GePtTi [F-43m], H_i, in the growth that favours it most by ML-r²SCAN with HSE06 band edges (remark: further charges may be stable) => formation energy ΔEf with the Fermi level at the center of the bandgap 1.87 eV